Machine-learning estimates, not calculations

[estimated r2SCAN+rVV10] orthorhombic Pb₂OClF(010) covered by orthorhombic SrHfO₃(010): work of separation (WoS) = 0.56 J/m2
[estimated r2SCAN+rVV10] tetragonal Cu₂CdGeSe₄(001) covered by tetragonal CuAu(110) (remark: this method failed a lab check: work of separation): work of separation (WoS) = 1.04 J/m2
[estimated r2SCAN+rVV10] cubic GaP(111)B covered by monoclinic YNbO₄(221̄): work of separation (WoS) = 0.96 J/m2
[estimated r2SCAN+rVV10] orthorhombic CoGe₂(201) covered by hexagonal MoC(112̄0): work of separation (WoS) = 3.16 J/m2
[estimated r2SCAN+rVV10] cubic LiZn(111) covered by MgCu2-type YNi₂(100): work of separation (WoS) = 2.08 J/m2
[estimated r2SCAN+rVV10] interface between Na(110) and CeO₂(111) (remark: this method failed a lab check: a work of adhesion's change between two substrates): interfacial cleavage energy = 1.24 J/m2
[estimated r2SCAN+rVV10] orthorhombic P₂O₅(100) covered by TiSi₂(021) [Cmcm] (remark: this method failed a lab check: work of separation): work of separation (WoS) = 0.25 J/m2
[estimated r2SCAN+rVV10] tetragonal TiAl₃(101) covered by tetragonal Ta₂Ni(101): work of separation (WoS) = 4.85 J/m2
[estimated r2SCAN+rVV10] cubic CoAl₂O₄(110) covered by cubic CoAl(100) (remark: this method failed a lab check: work of separation): work of separation (WoS) = 2.42 J/m2
[estimated r2SCAN+rVV10] R-3c Ga2O3(01-12) on P42/nmc HfO2(100): work of separation (WoS) = 2 J/m2
[estimated r2SCAN+rVV10] rhombohedral Sb(0001) covered by MgCu2-type HfMo₂(100): work of separation (WoS) = 2.81 J/m2
[estimated r2SCAN+rVV10] Cmcm LaRh(010) on C2/m Al2O3(100) (remark: this method failed a lab check: work of separation): work of separation (WoS) = 0.65 J/m2